Formula & Symmetry & System & Theory & Remark & Transition level ε(-1/0) measured down from the CBM [eV] \\
\hline
CrSe$_{2}$ & C2/m, #12 & F$_\text{Se}$ defect & ML-r2SCAN with HSE06 band edges & further charges may be stable & 0.23 \\
SrGa$_{2}$Ge$_{2}$O$_{8}$ & P2$_{1}$/c, #14 & Ga$_\text{Sr}$ defect & ML-r2SCAN with HSE06 band edges & further charges may be stable & 1.86 \\
GeB$_{4}$Se$_{8}$ & F$\bar{4}$3m, #216 & Ge$_\text{B}$ defect & ML-HSE & further charges may be stable & 0.10 \\
La3BeAlS7 & P63 & Fe on Al's site & ML-r2SCAN with HSE06 band edges & further charges may be stable & 1.74 \\
ordered GaAs$_{0.25}$P$_{0.75}$ & P$\bar{4}$3m, #215 & O$_\text{As}$ defect & ML-HSE & further charges may be stable & 0.62 \\
CoMo$_{2}$S$_{4}$ & C2/c, #15 & Sc$_\text{S}$ defect & ML-HSE & further charges may be stable & 0.61 \\
Ba$_{4}$Ca$_{4}$Sm$_{12}$Bi$_{10}$O$_{41}$ & Cm, #8 & O$_\text{i}$ defect & ML-r2SCAN with HSE06 band edges & further charges may be stable; 4f levels left out & 2.10 \\
Ag2HgSnTe3S & Cm & Hg vacancy & ML-r2SCAN+rVV10 with HSE06 band edges & further charges may be stable & 0.42 \\
BaAg$_{2}$SiSe$_{4}$ & I222, #23 & V$_\text{Ag}$ defect & ML-DD-RSH-CAM & further charges may be stable & 1.27 \\
CuSi$_{2}$InS$_{4}$ & I$\bar{4}$2m, #121 & Cu$_\text{Si}$ defect & ML-DD-RSH-CAM & further charges may be stable & 1.57 \\
FrK$_{2}$As & P$\bar{3}$m1, #164 & K$_\text{As}$ defect & ML-HSE & further charges may be stable & 0.02 \\
ordered Mg$_{0.5}$Hg$_{0.5}$SnAs$_{2}$ & I$\bar{4}$, #82 & Li$_\text{Mg}$ defect & ML-r2SCAN+rVV10 with HSE06 band edges & further charges may be stable & 0.44 \\
AgIn2AsS2 & I-4m2 & B on As's site & ML-r2SCAN+rVV10 with HSE06 band edges & further charges may be stable & 0.42 \\
ZnWN$_{2}$ & P6$_{3}$/mmc, #194 & C$_\text{N}$ defect & ML-r2SCAN with HSE06 band edges & further charges may be stable & 0.95 \\
Be$_{2}$MnTe$_{3}$ & Imm2, #44 & V$_\text{Te}$ defect & ML-r2SCAN+rVV10 with HSE06 band edges & further charges may be stable & 0.69 \\
CdGa4P4S & R3m & C on P's site & ML-HSE & further charges may be stable & 2.31 \\
ZrTi$_{6}$N$_{8}$O$_{10}$ & Cmc2$_{1}$, #36 & N$_\text{Ti}$ defect & ML-HSE & further charges may be stable & 1.15 \\
Ag$_{2}$BeSiSe$_{4}$ & I$\bar{4}$, #82 & P$_\text{Si}$ defect & ML-r2SCAN with HSE06 band edges & further charges may be stable & 0.66 \\
Rb2NaBiF6 & P2_1/c, no. 14 & bismuth self-interstitial (Bi_i) & ML-HSE & further charges may be stable & 1.73 \\
MgAl$_{2}$C$_{2}$ & P$\bar{3}$m1, #164 & Pt$_\text{C}$ defect & ML-HSE & further charges may be stable & 0.35 \\
Sr$_{3}$WN$_{4}$ & Pmn2$_{1}$, #31 & Ho$_\text{W}$ defect & ML-HSE & further charges may be stable; 4f levels left out & 1.96 \\
RbTiF5 & Cmce, no. 64 & fluorine self-interstitial (F_i) & ML-HSE & further charges may be stable & 3.95 \\
Si$_{6}$Ge$_{5}$ & R$\bar{3}$c, #167 & V$_\text{Ge}$ defect & ML-DD-RSH-CAM & further charges may be stable & 0.46 \\
MoSeS & P6$_{3}$mc, #186 & N$_\text{Se}$ defect & ML-r2SCAN+rVV10 with HSE06 band edges & further charges may be stable & 1.12 \\